Machine-learning estimates, not calculations

Within surrogate HSE06, an extra Si atom between lattice sites in the first coordination shell of an extra Cu atom between lattice sites in diamond cubic Si is found to have an association energy for Cu_i(+1) + Si_i(0) → Cu_i–Si_i(+1) of 0.86 eV.

An oxygen atom occupying a phosphorus site next to yttrium in place of one gallium atom in 3C-GaP was studied in surrogate HSE06 (remark: shallow levels aren't counted), where its E_C − ε(+1/0) equals 0.92 eV.

Nb-site Au with an adjacent Nb vacancy in bcc Nb was studied in ML-estimated r2SCAN, where its diffusion barrier equals 1.26 eV.

Mg at a site normally held by Ga directly beside the Ni_Ga substitutional defect in zinc-blende GaAs (F-43m) was studied in estimated HSE06, where its binding energy (positive if they attract) (Mg_Ga(-1) + Ni_Ga(0) → Mg_Ga–Ni_Ga(-1)) equals 0.05 eV.

Within ML-predicted HSE06, the +2 state of Zr interstitial in ZnSe (zinc-blende) is found to have a migration barrier of 1.38 eV.

Ru_int in charge state +4 in HfSiO4 (zircon-type) was studied in surrogate r2SCAN, where its kinetic barrier to long-range diffusion equals 1.43 eV.

Within surrogate HSE06, a single Hf vacancy as a nearest neighbour of Lu on the Hf sublattice in monoclinic HfO2 is found to have a binding energy evaluated at the conduction band's bottom of -0.67 eV.

The Mn_i-Na_i complex in germanium was studied in ML-HSE06 (remark: shallow levels aren't counted), where its thermodynamic charge transition level (+1/0) from the valence band equals 0.73 eV.

A complex of one Fe atom in place of a host Al atom and W at a site normally held by Al at nearest-neighbour separation in α-Al2O3 was studied in estimated HSE06, where its binding energy (positive if they attract) (Fe_Al(-1) + W_Al(-2) → Fe_Al–W_Al(-3)) equals 0.13 eV.

Ag interstitial in the +1 charge state in C (Fd-3m) (diamond-cubic) was studied in ML-predicted r2SCAN, where its kinetic barrier to long-range diffusion equals 3.93 eV.

The Zn_Zr substitutional defect next to the Y-on-Hf substitution in HfZrO4 (Pc) (an ordered alloy) was studied in ML-estimated HSE06 (remark: shallow levels aren't counted), where its thermodynamic charge transition level (-1/-3) from the valence band equals 1.51 eV.

A complex of a single C interstitial and the Zn vacancy at nearest-neighbour separation in zinc-blende ZnS was studied in surrogate HSE06, where its binding energy (positive if they attract) (between neutral defects) equals 4.11 eV.

B on In's site next to Lu on In's site in zinc-blende InP was studied in surrogate HSE06, where its binding energy evaluated at the conduction band's bottom equals 0.08 eV.

Substitutional Ti on the Mg site next to the Cl_O substitutional defect in rock-salt MgO was studied in ML-predicted HSE06, where its neutral-state association energy equals 0.62 eV.

Within surrogate HSE06, N at an interstitial site adjacent to Re at a site normally held by In in c-In2O3 (remark: shallow levels aren't counted) is found to have a +5/+4 thermodynamic level below the CBM of 2.33 eV.

Tungsten in place of one aluminum atom beside a scandium atom occupying an aluminum site in wurtzite AlN (P63mc) was studied in surrogate HSE06 (remark: shallow levels aren't counted), where its E_C − ε(+1/0) equals 1.77 eV.

N on O's site next to Zn on La's site in hexagonal La2O3 was studied in ML-HSE06 (remark: shallow levels aren't counted), where its transition level above valence band (+4/+3) equals 1.52 eV.

P_int with charge +1 in rutile TiO2 was studied in ML-predicted r2SCAN, where its migration barrier equals 1.04 eV.

The Na_Zr substitutional defect directly beside substitutional Ta on the Zr site in monoclinic ZrO2 was studied in surrogate HSE06, where its fixed-charge binding energy for Na_Zr(-3) + Ta_Zr(0) → Na_Zr–Ta_Zr(-3) equals 0.15 eV.

Ar(i) with charge -2 in Si2N2O (Cmc21) (orthorhombic) was studied in estimated HSE06, where its long-range migration barrier equals 1.22 eV.

Within ML-estimated HSE06, Na at an interstitial site in the first coordination shell of Se occupying one O site in α-quartz SiO2 (remark: shallow levels aren't counted) is found to have a +3/+1 ionization level above the VBM of 0.11 eV.

The Te_Se-Fe_i pair in 2H-WSe2 (P63/mmc) was studied in ML-HSE06, where its neutral-state association energy equals -0.03 eV.

Within ML-predicted HSE06, Y on Be's site next to Zr on Be's site in bromellite (BeO) is found to have a binding energy (positive if they attract) (Y_Be(-1) + Zr_Be(-1) → Y_Be–Zr_Be(-2)) of 2.19 eV.

Within surrogate HSE06, an As atom occupying a Si site paired with Bi replacing a Si atom in SiGe, ordered as zinc blende (the real alloy is random) (remark: shallow levels aren't counted) is found to have a transition level above valence band (+2/0) of 0.75 eV.